# Approximate values from a learned model for materials that may not exist

ML-r²SCAN gives Ni9PtIn2 (P4/mmm) an ε_2 at 1.25 eV excluding the intraband (Drude) term of 37.3.